Estimates, from a fitted model

ML-estimated refractive index:
Pt(HO)₂ is 2.2
Na₂Co₂Cr₃O₁₂ is 2.1
CaHfSi₂O₇ is 1.7
Sr₃ScGaO₆ is 1.9
Rb₂Ni₂Au₂S₃O₁₅ is 1.8
Sr₃(PS₄)₂ is 2.1
Rb₂CaAlF₇ is 1.4
Rb₃Ge₂I₇ is 2.5
IrOF is 2.7
NaBSi₂O₆ (No. 19) is 1.6
sodium hexafluoroplatinate is 1.5
SmNO₃ is 1.9
CsCoBr₃ is 1.8